Values estimated by a neural network for possibly hypothetical materials (not calculations)

Within ML-r²SCAN+rVV10, Pt3Sn(111) bonded to ZrO2(001) (baddeleyite structure) (remark: this method failed a lab check) is found to have a work of separation of 1.1 J/m².
Within ML-r²SCAN+rVV10, Co(0001) on VC(001) (rock salt structure) (remark: this method failed a lab check) is found to have a work of separation of 3.2 J/m².
Within ML-r²SCAN+rVV10, CoAl(110) bonded to HfSiO4(101) (zircon structure) (remark: this method failed a lab check) is found to have a work of separation of 1.4 J/m².
Within ML-r²SCAN+rVV10, Pt(111) bonded to CaO(001) (rock salt structure) (remark: this method failed a lab check) is found to have a work of separation of 1.2 J/m².
Within ML-r²SCAN+rVV10, Ag(001) on Si-ended RuSi(111) (caesium chloride structure) (remark: this method failed a lab check) is found to have a work of separation of 2.2 J/m².
Re(0001) bonded to MoO3(100) (molybdite structure) was studied in ML-r²SCAN+rVV10 (remark: this method failed a lab check), where its work of separation equals 1.5 J/m².
Cu3Au(111) bonded to OsB2(110) (ruthenium diboride structure) was studied in ML-r²SCAN+rVV10 (remark: this method failed a lab check), where its work of separation equals 3.1 J/m².
Within ML-r²SCAN+rVV10, In(101) bonded to Pt2Si(112) (ThH2 structure) (remark: this method failed a lab check) is found to have a work of separation of 2.1 J/m².
Within ML-r²SCAN+rVV10, Pb(111) bonded to TiN(110) (rock salt structure) (remark: this method failed a lab check) is found to have a work of separation of 1.7 J/m².
Nb(110) bonded to SrSnO3(001) (orthorhombic perovskite structure) was studied in ML-r²SCAN+rVV10 (remark: this method failed a lab check), where its work of separation equals 3.6 J/m².
Within ML-r²SCAN+rVV10, Nb(110) on CoSi2(111) (fluorite structure) (remark: this method failed a lab check) is found to have a work of separation of 4.4 J/m².
Rh(001) bonded to Cu2O(111) (cuprite structure) was studied in ML-r²SCAN+rVV10 (remark: this method failed a lab check), where its work of separation equals 2.7 J/m².
Ga(010) bonded to Co-terminated CoSi(111) (FeSi structure) was studied in ML-r²SCAN+rVV10 (remark: this method failed a lab check), where its work of separation equals 2.5 J/m².
RuAl(110) bonded to B-terminated TaB2(0001) (aluminium diboride structure) was studied in ML-r²SCAN+rVV10 (remark: this method failed a lab check), where its work of separation equals 4.1 J/m².
Zn(0001) bonded to Nb2C(01−12) (anti-CdI2 structure) was studied in ML-r²SCAN+rVV10 (remark: this method failed a lab check), where its work of separation equals 2.9 J/m².
V(110) bonded to Mo-terminated SrMoO3(001) (cubic perovskite structure) was studied in ML-r²SCAN+rVV10 (remark: this method failed a lab check), where its work of separation equals 3.8 J/m².